Machine-learning estimates, not calculations

a NbIr3 (100)/PtF4 (010) junction was studied in ML-estimated r2SCAN+rVV10 (remark: this method failed a lab check: work of separation), where its work per unit area to separate the interface into two free surfaces equals 4.3 J/m^2. a Ca2PI (0001)/PdP2O6 (210) junction was studied in ML-estimated r2SCAN+rVV10, where its work per unit area to separate the interface into two free surfaces equals 1.5 J/m^2. Within ML-estimated r2SCAN+rVV10, Cmcm TaB(111) on R-3m PdCoO2(01-12) is found to have a work per unit area to separate the interface into two free surfaces of 3.2 J/m^2. Within ML-estimated r2SCAN+rVV10, Ir (001)/N-terminated MoN (11−20) (remark: this method has passed no lab check, and failed one on pairs that react) is found to have a reversible work per unit area to separate the interface into two free surfaces of 2.8 J/m^2. Within ML-estimated r2SCAN+rVV10, Zn(0001) on Sn-ended CaSnO3(010) (orthorhombic perovskite structure) (remark: this method failed a lab check: a work of adhesion's change between two substrates) is found to have a reversible work per unit area to separate the interface into two free surfaces of 1.1 J/m^2. Within ML-estimated r2SCAN+rVV10, Pm-3m TiIr3(100) on P63/mmc MnAs(10-10) is found to have a work per unit area to separate the interface into two free surfaces of 3.4 J/m^2. a MoN (10-10)/ZnSe (110) junction was studied in ML-estimated r2SCAN+rVV10 (remark: this method failed a lab check: work of separation), where its work per unit area to separate the interface into two free surfaces equals 1.6 J/m^2. La (111)/LaScO3 (100) was studied in ML-estimated r2SCAN+rVV10 (remark: this method failed a lab check: a work of adhesion's change between two substrates), where its reversible work per unit area to separate the interface into two free surfaces equals 1.6 J/m^2.